formula, space group, case, functional, remark, result
interface between crystalline V3Mo and ZrO2, -, -, ML-DFT (r2SCAN), a learned potential made the glass; this method failed a lab check, effective work function 3.72 eV
CsTaB2O6, #31, nitrogen-for-oxygen substitution (N_O), ML-hybrid DFT (HSE06), further charges may be stable, E(0/-) - E_VBM 2.41 eV
ZrSSe (2L), -, -, ML-r²SCAN+rVV10, this method failed a lab check, W_sep 0.279 J/m2
cubic CsPbCl3(100) deposited on monoclinic Cu2SiS3(010), -, -, ML-r²SCAN+rVV10, this method failed a lab check, ideal work of separation 0.45 J/m2
AlSbO4, #194, -, ML-r²SCAN+U, without LO-TO splitting, highest Γ-point phonon frequency 845 cm^-1
1L-ZrS3 contacted by ZrC(100), -, -, ML-r²SCAN+rVV10 with HSE06 band edges, this method failed a lab check, Schottky barrier height for electrons 0.02 eV
"melt-quenched amorphous Si-N (23 at.% N, balance Si, 2.268 g/cc)", -, -, ML-r²SCAN+rVV10, a learned potential made the glass, tensile modulus 123 GPa
Cu4O(AsO4)2, #2, -, ML-r²SCAN+U, -, compression modulus 87 GPa
α-MoB(001) deposited on cubic Ge(110), -, -, ML-r²SCAN+rVV10, this method failed a lab check, ideal work of separation 2.27 J/m2
amorphous Si72Al22Ca6 oxynitride with 53% N, -, -, ML-DFT (r2SCAN), a learned potential made the glass, static relative permittivity ε_r 7.9
lithium barium titanium oxide Li2Ba6Ti16O39, #12, -, ML-hybrid DFT (HSE06), -, estimated E_g 4.16 eV
amorphous Ta0.6Ti0.4O2.3 on monolayer WSe2, -, -, ML-r²SCAN with hybrid band edges, a learned potential made the glass; this method failed a lab check, conduction band offset (barrier for electrons) -0.01 eV